Machine-learning estimates, not calculations

| crystal | case | theory | energy gain upon Ba_Hf(0) + Na_i(+1) → Ba_Hf–Na_i(+1) [eV] |
|---|---|---|---|
| monoclinic HfO2 | substitutional Ba on the Hf sublattice next to interstitial Na | ML-HSE06 | 0.37 |